# ML estimates for possibly hypothetical materials (not calculations)

We ran ML-DFT (r2SCAN) on a (103) slab of CaGa$_{3}$ in P-4m2 and found that its surface energy γ is 0.79 J/m^2. We ran ML-DFT (r2SCAN) on a (01-12) slab of La$_{3}$CoIn in R-3c and found that its surface energy γ is 0.78 J/m^2. We ran ML-DFT (r2SCAN) on a (10-16) slab of ordered CuIn$_{0.5}$Ga$_{0.5}$ in P6$_{3}$/mmc and found that its surface energy γ is 0.98 J/m^2. When a (100) slab of ordered Sr$_{2}$CeMgSe$_{2.5}$S$_{2.5}$ in Cmc2$_{1}$ is calculated with ML-DFT (r2SCAN), the surface energy γ is 0.59 J/m^2.